Ca3MgPd8 [R3m, #160] by ML-r2SCAN -> predicted band gap 0.00 eV
MgGaGdO4 [Imma] by ML-r2SCAN+U -> shear modulus 74 GPa
K3Rb3Re2O10 [P212121] by ML-r2SCAN (remark: without LO-TO splitting) -> highest zone-center phonon 890 cm-1
Pd6O3BrF5 [P-1, #2] by ML-r2SCAN -> bulk modulus 68 GPa
RbMgVCl6 [P3121, #152] by ML-HSE06 -> predicted band gap 3.02 eV
NbN(100) [Fm-3m]/SrCO3(101) [Pnma] Schottky contact by ML-r2SCAN+rVV10 with HSE06 band edges (remark: this method failed a lab check) -> electron barrier 1.44 eV
RbDySe2 [P-1, #2], point defect V_Rb by ML-HSE06 (remark: further charges may be stable; 4f levels left out) -> transition level above valence band (0/-1) 0.18 eV
FrK2F3Sb2 [R-3m, #166], point defect Fe_i by an ML model of the study of a defect (r2SCAN+rVV10, against HSE06's band edges) (remark: further charges may be stable) -> defect's formation energy in mid-gap, under the growth that favours it 2.86 eV
CrMgPbO6 [P42nm] by ML-r2SCAN+U -> electron effective mass 1.69 m_e
amorphous barium-molybdenum-sulfur (34 at.% Ba, 11 at.% Mo and 55 at.% S) by ML-r2SCAN+rVV10 (remark: a learned potential made the glass) -> Young's modulus 32.9 GPa
Ca2TiCu2Si4Pd2 [Pm, #6] by ML-r2SCAN -> shear modulus 53 GPa
Ba3Sn2P4 (1 0 -1) surface [P21/c, #14] by ML-r2SCAN -> ionization potential 3.65 eV
C14H7ClV4O5 [P-1, #2] by ML-r2SCAN+rVV10 -> hole mass 16.3 m_e
PbYCuSe3 [Pnma, #62] by ML-HSE06 -> electronic permittivity 9.0
TaRh3/ZnO(000-1) interface by ML-r2SCAN with HSE06 band edges (remark: this method failed a lab check) -> electron barrier 0.10 eV
Y3RhPd2 [P4/mmm, #123] by ML-r2SCAN -> plasma frequency 5.53 eV